Formula  Theory  Remark  Electron barrier [eV]
Hf2Cu on 6H-SiC(0001)  ML-r²SCAN with HSE06 band edges  this method failed a lab check  0.92
Ni3Sb/Ge(111) interface  ML-r²SCAN with HSE06 band edges  this method failed a lab check  0.62
Eu on Ga2AsSb(001)  ML-r²SCAN with HSE06 band edges  this method failed a lab check  -0.16
Ni3B/F-terminated diamond(111) interface  ML-r²SCAN with HSE06 band edges  this method failed a lab check  0.89
ScPd2Ga on c-BN(001)  ML-r²SCAN with HSE06 band edges  this method failed a lab check  3.11
Ti2Pd3 on 3C-SiC(110)  ML-r²SCAN with HSE06 band edges  this method failed a lab check  0.49
YIr2 on Si(001), with segregated Sr  ML-r²SCAN with HSE06 band edges  this method failed a lab check  0.42
Pt3Ga/AlN(000-1) interface  ML-r²SCAN with HSE06 band edges  this method failed a lab check  3.36